| compound | functional | interfacial energy γ [J/m²] |
|---|---|---|
| ZrIr<sub>3</sub> on top of Ge(001) | ML-r2SCAN meta-GGA | 0.59 |
| Hf<sub>2</sub>Au on top of InAs(001) | ML-r2SCAN meta-GGA | 0.15 |
| RuO2 on SiGe(110) | ML-r2SCAN meta-GGA | -4.53 |
| YPd<sub>3</sub> on top of InAlAs<sub>2</sub>(110) | ML-r2SCAN meta-GGA | 0.27 |
| ZrPt<sub>3</sub> on top of AlN(10-10) | ML-r2SCAN meta-GGA | 2.05 |
| YIr on top of GaP(001) | ML-r2SCAN meta-GGA | -0.29 |
| ZrNi<sub>2</sub>Si<sub>2</sub> on top of c-BN(001) | ML-r2SCAN meta-GGA | 3.58 |
| LaSi2 on AlGaSb2(001) | ML-r2SCAN meta-GGA | -0.13 |
| PtTe<sub>2</sub> on top of ZnSe(001) | ML-r2SCAN meta-GGA | 0.67 |
| Ir<sub>2</sub>Si on top of GaAs(001) | ML-r2SCAN meta-GGA | 1.02 |
| Mo3Ge on InAlP2(001) | ML-r2SCAN meta-GGA | 0.96 |
| RuSb on top of AlAs(001) | ML-r2SCAN meta-GGA | 0.86 |
| Cr on top of 6H-SiC(0001) | ML-r2SCAN meta-GGA | 2.30 |
| TiS on AlGaN2(0001) | ML-r2SCAN meta-GGA | -0.13 |
| HfRh<sub>3</sub> on top of AlGaSb<sub>2</sub>(001) | ML-r2SCAN meta-GGA | 0.20 |
| Ho on top of BAs(001) | ML-r2SCAN meta-GGA | -1.85 |
| Ca on InGaP2(110) | ML-r2SCAN meta-GGA | -2.99 |
| TiPt<sub>3</sub> on top of InP(001) | ML-r2SCAN meta-GGA | 0.67 |
| Ni<sub>5</sub>Ga<sub>3</sub> on top of BAs(110) | ML-r2SCAN meta-GGA | 1.32 |
| Sc<sub>5</sub>Si<sub>3</sub> on top of Si(110), with Sc segregated at the interface | ML-r2SCAN meta-GGA | 0.20 |
| Ir on top of diamond(001) | ML-r2SCAN meta-GGA | 4.19 |
| WSi2 on ZnS(110) | ML-r2SCAN meta-GGA | 2.03 |
| Fe<sub>5</sub>Si<sub>3</sub> on top of AlSb(110) | ML-r2SCAN meta-GGA | 1.81 |
| CoAl on top of diamond(001) | ML-r2SCAN meta-GGA | 4.06 |
| ZrNi on SiGe(110) | ML-r2SCAN meta-GGA | -0.17 |
| Hf<sub>5</sub>Si<sub>3</sub> on top of β-Ga<sub>2</sub>O<sub>3</sub>(100) | ML-r2SCAN meta-GGA | -2.23 |
| RhGe on top of BP(001) | ML-r2SCAN meta-GGA | 1.08 |
| NiAs<sub>2</sub> on top of GaN(0001) | ML-r2SCAN meta-GGA | 1.75 |
| Fe3Si on ZnTe(001) | ML-r2SCAN meta-GGA | 2.18 |
| MgLa on GaAs(001) | ML-r2SCAN meta-GGA | -2.28 |
| ZrOs2 on InGaAs2(001) | ML-r2SCAN meta-GGA | 0.53 |
| VNi2Ga on ZnTe(001) | ML-r2SCAN meta-GGA | 0.92 |